crystal	method	free energy of segregation to grain boundaries [eV]
Ti in Rh at 600 K	ML-r²SCAN	-0.16
Rh(In) alloy at 650 K	ML-r²SCAN	-0.53
P in Cu at 900 K	ML-r²SCAN	-0.83
Ag(Na) alloy at 550 K	ML-r²SCAN	-0.26
Ag(La) alloy at 400 K	ML-r²SCAN	-1.00
Mo(Zn) alloy at 650 K	ML-r²SCAN	-0.55
Pt(N) alloy at 650 K	ML-r²SCAN	-0.36
Ag(Mg) alloy at 700 K	ML-r²SCAN	-0.13
Al(Pd) alloy at 500 K	ML-r²SCAN	-0.38
Cu(N) alloy at 900 K	ML-r²SCAN	-0.56
Pd(La) alloy at 750 K	ML-r²SCAN	-0.91
Al(La) alloy at 500 K	ML-r²SCAN	-1.82